crystal	symmetry	method	bulk resistivity at room temperature [μΩ cm]
B1 S3 Se4 Y8	R-3m	ML-DFT (r2SCAN)	38
Li1 Ni2 Pd1	Fm-3m	ML-DFT (PBEsol)	5
YAg4P2	P42/mnm	ML-DFT (r2SCAN)	30
Mo2 Ru5 Ti3	P4/mbm	ML-DFT (r2SCAN)	51